Surrogate-model predictions

## θ-Al2O3, complex of the C-on-O substitution and Mg occupying one Al site at nearest-neighbour separation
ML-predicted HSE06 results
remark: shallow levels aren't counted
E(+2/+1) − E_VBM: 2.37 eV

## HfO2 [Pca21], Mg_Hf substitutional defect directly beside Sn substituting for Hf
surrogate HSE06 results
remark: shallow levels aren't counted
E_C − ε(0/-2): 4.79 eV

## 4H-SiC, Cu_i-Mn_i pair
estimated HSE06 results
remark: shallow levels aren't counted
depth of the 0/-1 level below the CBM: 0.24 eV

## quartz (SiO2) [P3221], nearest-neighbor pair of a K_i interstitial and a Re atom occupying a Si site
ML-predicted HSE06 results
remark: shallow levels aren't counted
ε(+1/0) referenced to the valence band edge: 4.86 eV

## β-Ga2O3 [C2/m], C occupying one O site and Se at a site normally held by O side by side
estimated HSE06 results
fixed-charge binding energy (q = -2): 0.27 eV

## rutile GeO2 [P42/mnm], Ga_Ge-O_i complex
ML-HSE06 results
Fermi-level-dependent binding energy at the conduction band's bottom: -0.76 eV

## wurtzite GaN, In on Ga's site next to Ti on Ga's site
ML-predicted HSE06 results
binding energy (positive if they attract) (Fermi level at mid-gap): 0.07 eV

## monoclinic ZrO2 [P21/c], interstitial Mn atom immediately neighbouring the Hf-on-Zr substitution
ML-HSE06 results
remark: shallow levels aren't counted
+2/+1 charge-state transition energy above the VBM: 2.72 eV

## B4 ZnO, Si on Zn's site next to interstitial Cr
ML-HSE06 results
remark: shallow levels aren't counted
transition level for +4/+3 relative to the VBM: 0.73 eV

## In0.5Ga0.5As, with In and Ga in alternate (001) planes (the real alloy is mostly random), first-neighbour pair formed by H at an interstitial site and a single Fe interstitial
estimated HSE06 results
remark: shallow levels aren't counted
transition level above valence band (+2/+1): 0.12 eV

## diamond-cubic Ge, S occupying one Ge site paired with one O atom in an interstitial position at nearest-neighbour distance
surrogate HSE06 results
binding energy (positive if they attract) (S_Ge(+1) + O_i(0) → S_Ge–O_i(+1)): 0.47 eV

## crystalline InGaZnO4, with Ga and Zn ordered in rows, Ge atom occupying a Ga site beside Be at a Ga site
estimated HSE06 results
fixed-charge binding energy for Be_Ga(-1) + Ge_Ga(+1) → Be_Ga–Ge_Ga(0): 0.44 eV

## 2H-WS2, P on W's site next to a vacancy of S
ML-HSE06 results
binding energy (positive if they attract) (Fermi level at the valence band's top): 0.39 eV

## diamond cubic silicon [Fd-3m, no. 227], substitutional antimony atom complexed with vanadium in an interstitial position
ML-estimated HSE results
remark: shallow levels aren't counted
transition level above valence band (+2/+1): 0.63 eV

## anatase TiO2, Ag on Ti's site next to Sr on Ti's site
estimated HSE06 results
remark: shallow levels aren't counted
-1/-3 ionization level above the VBM: 1.58 eV

## fcc Cu, Be(Cu) diffusing via V(Cu)
surrogate r2SCAN results
hopping barrier for long-range diffusion: 0.71 eV

## bulk 2H-WSe2, Ge on W's site next to Si on Se's site
ML-predicted HSE06 results
complex binding energy for total charge -1: 0.48 eV

## rock-salt TaC, Cd on Ta moving with a neighbouring V_Ta
estimated r2SCAN results
long-range migration barrier: 4.39 eV

## diamond, C vacancy directly beside the B_C substitutional defect
estimated HSE06 results
binding energy (positive if they attract) (B_C(-1) + v_C(-1) → B_C–v_C(-2)): 1.28 eV

## Cu2O [Pn-3m], interstitial Ag diffusion, cuprite, charge +1
surrogate HSE06 results
migration barrier: 0.17 eV

## HfZrO4 [Pc], As_Hf-La_Zr complex, an ordered alloy
ML-HSE06 results
fixed-charge binding energy for As_Hf(+1) + La_Zr(+1) → As_Hf–La_Zr(+2): 0.55 eV

## 2H-MoS2 [P63/mmc], empty Mo lattice site and Sc occupying one Mo site side by side
ML-HSE06 results
binding energy of the -2 complex: 0.76 eV

## alpha-BeO, 1NN complex of the N-on-O substitution with As on the O sublattice
ML-estimated HSE06 results
remark: shallow levels aren't counted
transition level for +1/0 relative to the VBM: 2.91 eV